{"formula": "1L-PtTe2/VS2 interface", "xc": "ML-r2SCAN+rVV10", "unrelaxed interfacial cleavage energy [J m⁻²]": 0.34}
{"formula": "1L-ZrSe3/Ru(10-11) interface", "xc": "ML-r2SCAN+rVV10", "unrelaxed interfacial cleavage energy [J m⁻²]": 2.81}
{"formula": "1L-ZrSe3/Cd(0001) interface", "xc": "ML-r2SCAN+rVV10", "unrelaxed interfacial cleavage energy [J m⁻²]": 0.80}
{"formula": "1L-α-In2Se3 (tetrahedral In down)/Pb(100) interface", "xc": "ML-r2SCAN+rVV10", "unrelaxed interfacial cleavage energy [J m⁻²]": 0.28}